## Ru$_{3}$Mg$_{2}$ (No. 129)
ML-r2SCAN results
E$_{form}$: -0.07 eV atom⁻¹

## La6Co2Bi (Immm)
ML-r2SCAN results
E$_{form}$: -0.26 eV atom⁻¹

## Sr$_{3}$MgNp$_{2}$P$_{6}$ (No. 12)
ML-r2SCAN results
E$_{form}$: -1.22 eV atom⁻¹

## CoGa$_{4}$N$_{5}$ (No. 115)
ML-r2SCAN results
E$_{form}$: -0.43 eV atom⁻¹

## BeGe$_{2}$P$_{2}$ (No. 52)
ML-r2SCAN results
E$_{form}$: -0.19 eV atom⁻¹

## Ir$_{5}$Cu$_{2}$GaSn$_{2}$ (No. 123)
ML-PBEsol results
E$_{form}$: -0.10 eV atom⁻¹

## Fe$_{5}$SiP$_{2}$ (No. 71)
ML-r²SCAN+rVV10 results
E$_{form}$: -0.21 eV atom⁻¹

## TiGaNiIr (No. 1)
ML-r2SCAN results
E$_{form}$: -0.68 eV atom⁻¹

## Rb2YPuO6 (P21/c)
ML-r2SCAN results
E$_{form}$: -2.72 eV atom⁻¹

## Ca$_{5}$V$_{3}$O$_{12}$Cl (No. 176)
ML-r²SCAN+U results
E$_{form}$: -3.09 eV atom⁻¹

## Tb2MgAl2 (Cmce)
ML-r2SCAN results
E$_{form}$: -0.36 eV atom⁻¹

## Ni$_{2}$Au$_{5}$Si (No. 63)
ML-r2SCAN results
E$_{form}$: -0.04 eV atom⁻¹

## TaFe4Si (Cmc21)
ML-PBEsol results
E$_{form}$: -0.32 eV atom⁻¹

## K$_{2}$RhS$_{4}$ (No. 139)
ML-r2SCAN results
E$_{form}$: -0.76 eV atom⁻¹

## RbSr2Pt3O12 (R-3m)
ML-r2SCAN results
E$_{form}$: -1.18 eV atom⁻¹

## ScPd$_{3}$Au$_{2}$ (No. 26)
ML-r2SCAN results
E$_{form}$: -0.60 eV atom⁻¹

## BaMg3Pb9 (Immm)
ML-r2SCAN results
E$_{form}$: -0.16 eV atom⁻¹

## ordered Mo$_{0.4}$W$_{0.6}$O$_{3}$ (No. 9)
ML-r2SCAN results
E$_{form}$: -2.18 eV atom⁻¹

## KLiSe (No. 129)
ML-r²SCAN+rVV10 results
E$_{form}$: -1.42 eV atom⁻¹

## Nb$_{4}$RhPt$_{3}$ (No. 47)
ML-r2SCAN results
E$_{form}$: -0.64 eV atom⁻¹

## YTa$_{7}$Zn$_{12}$Ni$_{14}$Pd$_{2}$ (No. 187)
ML-r2SCAN results
E$_{form}$: -0.29 eV atom⁻¹

## Ru$_{3}$Zn$_{8}$ (No. 47)
ML-r2SCAN results
E$_{form}$: -0.12 eV atom⁻¹

## Y$_{3}$O$_{8}$ (No. 59)
ML-r2SCAN results
E$_{form}$: -2.51 eV atom⁻¹

## Be4V5I (I-4)
ML-r²SCAN+rVV10 results
E$_{form}$: -0.06 eV atom⁻¹